Machine-learning estimates, not calculations

Formula, Theory, Remark, Work of separation [J/m²]
WC-type MoP(0001)/monoclinic Pb2O3(100), surrogate r²SCAN+rVV10, this method failed a lab check: work of separation, 3.39
Amm2 BaTiO3(100) on Fm-3m Na2O(111), surrogate r²SCAN+rVV10, -, 1.25